compound & functional & interface energy [J/m²] \\
\hline
ZnO(10-10)–YGe interface & ML-r2SCAN meta-GGA & -2.90 \\
AlN(000-1)–RhSn2 interface & ML-r2SCAN meta-GGA & 2.04 \\
CdTe(001)–NbC interface & ML-r2SCAN meta-GGA & 1.00 \\
InGaP2(001)–Sc3RuC4 interface & ML-r2SCAN meta-GGA & -0.51 \\
c-BN(110)–NiAs interface & ML-r2SCAN meta-GGA & 3.68 \\
ScNi2 on In2AsP(001) & ML-r2SCAN meta-GGA & -0.13 \\
CrP2 on 6H-SiC(000-1) & ML-r2SCAN meta-GGA & 1.77 \\
AlN(10-10)–Mg2Au interface & ML-r2SCAN meta-GGA & 1.65 \\
LaZn on Ga2AsSb(001) & ML-r2SCAN meta-GGA & -1.75 \\
6H-SiC(0001)–MoNi3 interface & ML-r2SCAN meta-GGA & 1.41 \\
InAs(100)–Zr5Pb3 interface & ML-r2SCAN meta-GGA & -0.54 \\
InAlAs2(001)–TiIr3 interface & ML-r2SCAN meta-GGA & 0.87 \\
Pt2Sn3 on CdZnTe2(001) & ML-r2SCAN meta-GGA & 0.69 \\
Si(111)–Lu5Si3 interface, with Al segregated at the interface & ML-r2SCAN meta-GGA & 0.62 \\
6H-SiC(000-1)–YNi3 interface & ML-r2SCAN meta-GGA & 1.06 \\
TaSn2 on 4H-SiC(000-1) & ML-r2SCAN meta-GGA & 1.72 \\